Crystal, Method, Remark, W_sep [J/m^2]
cubic sodium bromide (100)/tetragonal CdZnTe2(100) [zincblende (110)] interface, ML-r²SCAN+rVV10, this method failed a lab check, 0.19